CaNiSi₂ (Cmcm) was studied in ML-r²SCAN, where its lowest plasma frequency equals 3.85 eV.
Within ML-r²SCAN, MoWGaC (P-6m2) is found to have a lowest plasma frequency of 3.19 eV.
Cu₂P₃S₉ (P6₃/mcm) was studied in ML-r²SCAN, where its lowest plasma frequency equals 0.56 eV.
SrCoGa2Ge (Cm) was studied in ML-r²SCAN, where its lowest plasma frequency equals 2.00 eV.
CaMnCoAs2 (Cm) was studied in ML-r²SCAN, where its lowest plasma frequency equals 1.18 eV.
RbRa₄F₁₀ (I4/mmm) was studied in ML-r²SCAN, where its lowest plasma frequency equals 0.25 eV.
Within ML-r2SCAN+rVV10, Ba₂Y₃S₆ (C2/m) is found to have a lowest plasma frequency of 2.36 eV.
Co3Pt2B2 (C2/m) was studied in ML-r²SCAN, where its lowest plasma frequency equals 3.52 eV.
Cs5Ce2F12 (C2/m) was studied in ML-r2SCAN+U, where its lowest plasma frequency equals 0.04 eV.
Within ML-r²SCAN, Hf₄NiZn₃ (P4/mmm) is found to have a lowest plasma frequency of 2.00 eV.
Within ML-r²SCAN, Ba₂Pd₆ZnCa (P3m1) is found to have a lowest plasma frequency of 1.87 eV.
Tl₄(O₂)₃ (Cc) was studied in ML-r²SCAN, where its lowest plasma frequency equals 0.42 eV.
Within ML-r²SCAN, Cr₆CN₃ (P1) is found to have a lowest plasma frequency of 0.70 eV.
Within ML-r²SCAN, Sc₆PdTe₂ (P6̄2m) is found to have a lowest plasma frequency of 1.32 eV.
Within ML-r²SCAN, La₂FeIn (Cm) is found to have a lowest plasma frequency of 1.59 eV.
Within ML-r²SCAN, CrVNi₁₄ (P4/mmm) is found to have a lowest plasma frequency of 2.81 eV.
Within ML-r²SCAN, YbSi4 (Imma) is found to have a lowest plasma frequency of 2.54 eV.
Y₂Pd₆Pt₃ (P6̄2m) was studied in ML-r²SCAN, where its lowest plasma frequency equals 2.78 eV.
Within ML-r²SCAN, SrRuO3 (P6322) is found to have a lowest plasma frequency of 0.82 eV.
Within ML-r²SCAN, BaCuPt₈B₂ (P6/mmm) is found to have a lowest plasma frequency of 3.73 eV.
Within ML-r²SCAN, ordered Sr₀.₅Ca₁.₅ScSb₃Rh₄ (P4̄m2) is found to have a lowest plasma frequency of 2.23 eV.
CoNiIr2 (Cmcm) was studied in ML-r²SCAN, where its lowest plasma frequency equals 4.06 eV.
Within ML-r²SCAN, SrRh₂Al₃ (Cmcm) is found to have a lowest plasma frequency of 3.02 eV.
YGeIn₅ (P4/mmm) was studied in ML-r²SCAN, where its lowest plasma frequency equals 5.64 eV.